| Compound | Symmetry | Case | Method | Remark | Result |
|---|---|---|---|---|---|
| EuF5Fr2 | No. 12 | - | ML-r²SCAN | - | mean electron mass 39 electron masses |
| bilayer ThSe2Br2 | - | - | ML-r2SCAN+rVV10 | this method failed a lab check | work of separation 0.217 J/m² |
| Au2S (02-21) surface | No. 164 | - | ML-r2SCAN+rVV10 | - | work function 5.45 eV |
| Cs3Se6Sr2U | No. 12 | at 300 K | ML-r2SCAN+rVV10 | - | isotopically pure lattice thermal conductivity 1.51 W/(m K) |
| Al2As3Zr5 (0001) surface | No. 166 | - | ML-r²SCAN | - | surface energy 1.68 J/m² |
| AlCa5Ga2 (112) surface | No. 140 | - | ML-r²SCAN | - | work function 2.68 eV |
| Al2B4Cu2La4Ru | No. 164 | - | ML-r²SCAN | - | shear modulus 41.9 GPa |
| In | No. 139 | dilute Sc dopant | ML-r²SCAN | - | heat of solution from its element -0.90 eV |